# Approximate values from a learned model for possibly hypothetical materials

crystal  method  remark  avg. bond length [angstrom]
amorphous Si38Zr32Co30 oxide  ML-r2SCAN+rVV10  a learned potential made the glass  1.925
amorphous 54.8Al2O3·19.1B2O3·26.1TiO2  ML-r2SCAN+rVV10  a learned potential made the glass  1.767